Properties predicted by machine learning for possibly hypothetical materials.

Q: What does ML-r2SCAN give for YZrGe₂ (No. 11)?
A: The enthalpy of formation is -0.9 eV/atom.

Task: estimate the ML-r2SCAN result for NaMg₂V₃O₁₀ (No. 2).
Answer: enthalpy of formation -2.7 eV/atom

Task: estimate the ML-r2SCAN result for Ca₂PdGa₅ (No. 63).
Answer: enthalpy of formation -0.6 eV/atom

Q: What does ML-r2SCAN give for Fe3Co9Sn4Au32 (P2/m)?
A: The enthalpy of formation is 0.1 eV/atom.

Q: What does ML-r2SCAN give for PdPt₃Al₂ (No. 51)?
A: The enthalpy of formation is -0.9 eV/atom.

Task: estimate the ML-r2SCAN result for Sr₃Ga₅NiSn₂Pt₄ (No. 107).
Answer: enthalpy of formation -0.8 eV/atom

Q: What does ML-r2SCAN+rVV10 give for Nb₃MnP₄ (No. 58)?
A: The enthalpy of formation is -0.9 eV/atom.

Q: What does ML-r2SCAN give for BaSr₇Ni₂Sb₆O₂₄ (No. 121)?
A: The enthalpy of formation is -2.3 eV/atom.

Task: estimate the ML-r2SCAN result for Ca₃Sn₃PRu₄ (No. 14).
Answer: enthalpy of formation -0.6 eV/atom

Task: estimate the ML-r2SCAN result for gallium triiodide (No. 176).
Answer: enthalpy of formation -0.5 eV/atom

Task: estimate the ML-r2SCAN+rVV10 result for Cu₆Ag₄C₅S₁₅ (No. 11).
Answer: enthalpy of formation -0.1 eV/atom

Task: estimate the ML-r2SCAN result for Sr₂Rh (No. 225).
Answer: enthalpy of formation -0.1 eV/atom

Q: What does ML-r2SCAN+U give for Ca7MgTiNi8O17 (R-3m)?
A: The enthalpy of formation is -2.3 eV/atom.

Task: estimate the ML-r2SCAN result for Y₂Zr₁₀NiB₁₂ (No. 6).
Answer: enthalpy of formation -0.7 eV/atom

Task: estimate the ML-r2SCAN+U result for Ba₂BiCoO₅ (No. 1).
Answer: enthalpy of formation -2.1 eV/atom

Q: What does ML-r2SCAN+U give for GeV₃Sb₂(PO₄)₆ (No. 1)?
A: The enthalpy of formation is -2.3 eV/atom.